Machine-learning estimates, not calculations

P-6m2 NbN(10-11) on Fm-3m Ag(110) by estimated r2SCAN+rVV10 → interfacial work of separation 2.5 J/m2
P6/mmm ZrB2(0001) on P6/mmm NbAu2(11-20) by estimated r2SCAN+rVV10 → interfacial work of separation 4.6 J/m2
Pm-3m MgAg(111) on Pm-3m MgAu(111) by estimated r2SCAN+rVV10 → interfacial work of separation 2.7 J/m2
P3_221 SiO2(01-11) on Pnma BaBr2(100) by estimated r2SCAN+rVV10 → interfacial work of separation 1 J/m2
Cmcm YGe3(001) on Fm-3m YN(100) by estimated r2SCAN+rVV10 (remark: this method failed a lab check: work of separation) → interfacial work of separation 1.2 J/m2
Pm-3m LuMg(100) on P4/nmm HfSiS(001) by estimated r2SCAN+rVV10 → interfacial work of separation 1.8 J/m2
Pm-3n Mo3Ga(110) on Pmmn Cu3Al(100) by estimated r2SCAN+rVV10 → interfacial work of separation 4.1 J/m2
Pm-3m ZrIr3(110) on Pm-3m PaIr3(100) by estimated r2SCAN+rVV10 → interfacial work of separation 5.2 J/m2
Pnma PtSi(100) on I4/mmm TiGa3(112) by estimated r2SCAN+rVV10 → interfacial work of separation 2.5 J/m2
Pbcn FeAl3Si2(100) on Fm-3m Rh(100) by estimated r2SCAN+rVV10 → interfacial work of separation 5 J/m2
I4/mmm Pt2Si(101) on P4_2/mnm RuO2(100) by estimated r2SCAN+rVV10 → interfacial work of separation 1.5 J/m2
Fm-3m Au(110) on Pm-3m ZrRh3(110) by estimated r2SCAN+rVV10 → interfacial work of separation 4.2 J/m2
P6_3mc Ru7B3(11-20) on Im-3m Nb(110) by estimated r2SCAN+rVV10 → interfacial work of separation 5.9 J/m2
P6_3/mmc Ru2B3(10-10) on Pm-3m Na3OCl(110) by estimated r2SCAN+rVV10 (remark: this method failed a lab check: work of separation) → interfacial work of separation 0.9 J/m2
P6_3/mmc Co(10-10) on Pm-3m RuAl(100) by estimated r2SCAN+rVV10 → interfacial work of separation 4.4 J/m2
Pna2_1 ZnCl2(100) on P-3m1 CaZn2As2(0001) by estimated r2SCAN+rVV10 → interfacial work of separation 0.7 J/m2
I4/mcm Nb5Ge3(110) on Pm-3n Mo3Ge(100) by estimated r2SCAN+rVV10 → interfacial work of separation 4.6 J/m2
P4/nmm InBi(001) on I-42m Cu2CdSnS4(001) by estimated r2SCAN+rVV10 (remark: this method failed a lab check: work of separation) → interfacial work of separation 0.3 J/m2
Pnnm CuSe2(010) on Fm-3m NaH(100) by estimated r2SCAN+rVV10 (remark: this method failed a lab check: work of separation) → interfacial work of separation 0.4 J/m2
TiAl(101) on Li3PO4(010) (lithiophosphate structure) by estimated r2SCAN+rVV10 (remark: this method failed a lab check: a work of adhesion's change between two substrates) → interfacial work of separation 0.9 J/m2
I4/mmm TiH2(112) on R-3c LaAlO3(10-14) by estimated r2SCAN+rVV10 (remark: this method failed a lab check: work of separation) → interfacial work of separation 1.9 J/m2
P6_3/mcm Ta5N6(0001) on P3_121 BeF2(10-10) by estimated r2SCAN+rVV10 (remark: this method failed a lab check: work of separation) → interfacial work of separation 1.5 J/m2
R-3m B13C2(0001) on P63/mmc GaSe(0001) by estimated r2SCAN+rVV10 (remark: this method failed a lab check: work of separation) → interfacial work of separation 0.8 J/m2
Al(001) on C-ended Ti3AlC(111) (antiperovskite structure) by estimated r2SCAN+rVV10 (remark: this method has passed no lab check, and failed one on pairs that react) → interfacial work of separation 3.3 J/m2